Machine-learning estimates, not calculations

Calculations on Re on Zr's site next to interstitial Zr in monoclinic ZrO2 (space group P21/c) with surrogate HSE06 yield a neutral complex dissociation energy of 1.98 eV. With surrogate HSE06, we obtain for Cl on the O sublattice and Y occupying one Mg site side by side in MgO (space group Fm-3m) a binding energy evaluated at the conduction band's bottom of 0.42 eV.